Estimates for ideal, clean interfaces

Pmmn CuTe(001) on Fd-3m HfMo2(100) was studied in ML-r2SCAN+rVV10, where its ideal work of separation (W_sep) equals 2.5 J/m^2. NiAs(10-11)/Ge(111) was studied in ML-r2SCAN+rVV10 (remark: this method failed a lab check: work of separation), where its ideal work of separation (W_sep) equals 1.9 J/m^2.